Machine-learning estimates, not calculations

According to surrogate r2SCAN+rVV10, tetragonal Ti4O5(100)/monoclinic BiSe2(10-1) (remark: this method failed a lab check: work of separation) has a work of separation of 2.3 J m-2.
At the surrogate r2SCAN+rVV10 level, rhombohedral Ti5Al2C3(0001)/cubic SrTe(100) (remark: this method failed a lab check: work of separation) shows a work of separation of 1.2 J m-2.
According to surrogate r2SCAN+rVV10, B2 HoMg(100)/hexagonal Ru(0001) has a work of separation of 3.6 J m-2.
At the surrogate r2SCAN+rVV10 level, γ′-Cu3Al(021)/rhombohedral Ga2O3(0001) (remark: this method failed a lab check: work of separation) shows a work of separation of 1.9 J m-2.